Machine-learned estimates follow: all values approximate what the named method would give, and none is a calculation or measurement. Some random noise has been added.

Result for ScSi on Si(111) with substitutional indium on the Si site at the interface (remark: an idealized interface), ML-predicted r²SCAN level, bulk-to-interface transfer energy (dopant energy at the best interface site minus that in the semiconductor): -1.3 eV.
Density functional theory with ML-predicted r²SCAN puts the dopant segregation energy (positive if the dopant prefers the semiconductor interior to every interface site) for PtGe₂ (CaCl2 type) on Si(100) with the P_Si substitutional defect at the interface (remark: an idealized interface) at -1.1 eV.
We consider an interface holding 7.6 atoms/nm² of hydrogen between Cr(110) and Ta₂C(0001) (remark: this method has passed no lab check, and failed one on pairs that react), for which the ML-predicted r2SCAN+rVV10 work of separation (relaxed, with the impurity staying on whichever surface gives the lower energy) is 4.3 J m⁻².
The predicted trapping energy (energy released when the neutral cluster binds one more neutral interstitial) for an interstitial silver atom bound to a complex of one vacancy and three In on adjoining lattice sites in α-germanium, using ML-predicted HSE06, is about 2.3 eV.
Here the interfacial work of separation (both surfaces relaxed, impurity retained by the one that binds it more strongly) for the Pd(111)/ZnO(101̄0) interface after the addition of manganese at 0.93 monolayer coverage (remark: this method failed a lab check: a work of adhesion's change between two substrates) is given by ML-predicted r2SCAN+rVV10 as 2.8 J m⁻².
With the ML-predicted HSE06 functional, the complex binding energy (positive means attraction) for neutral pair from neutral constituents for an In–Nb defect pair (In_Si–Nb_i) in zinc-blende SiGe (F-43m, ordered mixed crystal) works out to 1.5 eV.
For a film of Sn(100) on rock salt-type TaN(110) with oxygen at an areal density of 6.1 nm^-2 at the interface (remark: not checked against measurements), the relaxed separation work (lower of the values for leaving the impurity on the film or on the substrate) at the ML-predicted r²SCAN level of theory is about 0.27 J m⁻².
Method: ML-predicted HSE06; property: E_bind for neutral pair from neutral constituents (positive = bound); structure: a vacancy of Ge next to Sn on Si's site in zinc-blende SiGe (F-43m, an ordered alloy); value: 0.8 eV.
Checked the ML-predicted HSE06 complex binding energy (energy released on pairing) for neutral defects for the Ru_Si-Auᵢ complex in Si-I and got 2.23 eV.
Turning to Ga on Si's site next to In on Si's site in diamond cubic Si (Fd-3m), the ML-predicted HSE06 association energy (neutral pair from neutral constituents, positive = bound) amounts to 0.19 eV.
The work of separation for a film of Pb(001) on TaSi₂(112̄1) with nitrogen at 6.1 atoms per nm² at the interface (remark: not checked against measurements), according to ML-predicted r²SCAN, is 0.36 J m⁻².
The segregation energy that ML-predicted r²SCAN assigns to the silver interstitial at the SiGe(100) face beneath a layer of Yb₃Ge₅ (AlB2 type with ordered vacancies) (remark: an idealized interface) is -2.5 eV.
We report the ML-predicted r2SCAN+rVV10 film-substrate work of separation (including relaxation, with the impurity remaining on the surface where it is more stable) for the RuAl(110)/Re-ended ReB₂(0001) stack with sulfur at an areal density of 4.9 nm^-2 between the layers (remark: this method has passed no lab check, and failed one on pairs that react) as 1.93 J m⁻².
With the ML-predicted HSE06 functional, the complex binding energy for neutral pair from neutral constituents (positive = bound) for a nearest-neighbor As_{Se}–Ti_{W} pair in 2H-tungsten(IV) selenide (P6_3/mmc, no. 194) works out to -0.3 eV.
[ML-predicted HSE06] The binding energy (positive = bound) for neutral pair from neutral constituents for the H_i-C_Si complex in zinc-blende Si0.5Ge0.5 (an ordered alloy) is 1.5 eV.
ML-predicted r²SCAN relaxed work of adhesion for an overlayer of Sn(100) on Ti-ended Ti₅Si₃(0001) with 13.2 fluorine atoms per square nanometre at the buried interface (remark: not checked against measurements): 0.20 J m⁻².
Using ML-predicted HSE06, we find that the binding energy (positive if they attract) (between neutral defects) for Co on Ge's site next to interstitial Al in zinc-blende SiGe (F-43m, an ordered alloy) is 2.7 eV.
With exchange and correlation described by ML-predicted HSE06, the binding energy of the complex for neutral pair from neutral constituents (energy cost of separating the pair) for Ta on Ge's site next to interstitial H in alpha-quartz GeO2 (P3121) is 1.1 eV.
